Task: estimate the ML-r2SCAN+U result for BiFe2AlO6 in C2/c.
Answer: hole effective mass 3.7 m₀

Q: What does ML-HSE06 with spin-orbit coupling where it matters, averaged at 300 K, over all directions give for BaCdNF in P4/mnc?
A: The HSE06 mean hole effective mass m_h* is 0.74 m₀.

Q: What does ML-r2SCAN give for Rb5(PO4)Te in P4/nmm?
A: The hole effective mass is 3.5 m₀.

Task: estimate the ML-r2SCAN result for CsRb2BO3 in P-4m2.
Answer: hole effective mass 5.6 m₀

Task: estimate the ML-r2SCAN result for K4TlVMo2O12 in P-3.
Answer: hole effective mass 11.7 m₀

Q: What does ML-r2SCAN+U give for Ba2ZrWO6 in P-1?
A: The hole effective mass is 3.7 m₀.

Task: estimate the ML-r2SCAN+rVV10 result for Zr3Ge13Te3S3O9 in P2_1/c.
Answer: hole effective mass 0.55 m₀

Task: estimate the ML-r2SCAN+rVV10 result for C10H10BrFN2OCr in P-1.
Answer: hole effective mass 25.6 m₀

Task: estimate the ML-r2SCAN+rVV10 result for K2CuAuBr6 in I4/mmm.
Answer: hole effective mass 0.265 m₀

Q: What does ML-r2SCAN give for SrPbZnO4 in P2/m?
A: The hole effective mass is 2.56 m₀.

Q: What does ML-r2SCAN+U give for Ba3CoMn2O9 in P-1?
A: The hole effective mass is 6.3 m₀.

Q: What does ML-r2SCAN give for Eu6Mg7F26 in C2/m?
A: The hole effective mass is 48 m₀.